Q: What does ML-r2SCAN+rVV10 give for F-43m TiCoSb(110) with a F-43m GaN(110) overlayer?
A: The interface dipole is 0.3 eV.

Task: estimate the ML-r²SCAN result for AcAgOS [P4/nmm] (T = 300 K).
Answer: polycrystalline lattice thermal conductivity (100 nm grain size) 1.7 W/m-K